# A fitted model's guesses for real and hypothetical materials (not calculations)

Crystal, Symmetry, System, Method, Remark, Result
Ti(0001) on MgWO4(−111) (wolframite type), -, -, ML-r2SCAN+rVV10, this method failed a lab check, ideal work of separation 3.35 J m⁻²
ThCo2Ge2, I4/mmm, -, ML-r2SCAN, -, electron-phonon resistivity at 300 K 21.7 micro-ohm cm
Ba12CoBi16Pd6Rh, F-43m, "Bi migration by the interstitial mechanism, path: the easiest", ML-r2SCAN on a learned potential's paths, -, activation energy for migration 0.51 eV
glassy (Ga2O3)0.5(Al2O3)0.167(ZnO)0.25(SiO2)0.083, -, -, ML-r2SCAN+rVV10, a learned potential made the glass, density ρ 4.67 g/cm3
PbMn4O8, C2/m, -, ML-r2SCAN, -, "lattice contribution to the thermal conductivity at 300 K (directional average, single isotope per element, r2SCAN + BTE) 5.6 W/m·K"
Na2CrSbTe4, R-3m, (01-15) surface, ML-r2SCAN+rVV10, -, ionisation energy 4.48 eV
LuCuZn2Te4, R3m, -, ML-r2SCAN+rVV10, -, hole effective mass 0.44 mₑ
(110)-oriented Pd9CoMg2 surface, P4/mmm, -, ML-r2SCAN, -, work function φ 4.55 eV
InGaP2(110)–ErPt3 interface, -, -, ML-r2SCAN, -, specific interfacial energy 0.17 J m⁻²
(01-18)-oriented NbNa2SbO6 surface, R-3, from the bulk band edges, ML-r2SCAN, -, ionisation energy 7.43 eV
glassy Si0.69Al0.2Y0.11O1.56N0.19, -, -, an ML model of a learned potential, -, density ρ 2.75 g/cm3
SrLa2O4, Fd-3m, -, "ML-r2SCAN+rVV10, averaged at 300 K", -, average hole effective mass 2.95 mₑ
1T-TaS2/ML MoS2, -, -, ML-r2SCAN+rVV10, -, unrelaxed interfacial cleavage energy 0.31 J m⁻²
(105)-oriented Sc2CaBa2O6 surface, I4/mmm, -, ML-r2SCAN, -, ionisation energy 4.02 eV
Co(0001) on Mo-terminated Mo2B(001) (CuAl2 type), -, -, ML-r2SCAN+rVV10, this method failed a lab check, ideal work of separation 5.02 J m⁻²
SnInCuSe4, I-4, O interstitial (O(i)), "an ML model of the study of a defect (r2SCAN, against HSE06's band edges)", further charges may be stable, ΔH_f of the defect at E_F = E_VBM + E_g/2 in its most favorable growth limit 1.72 eV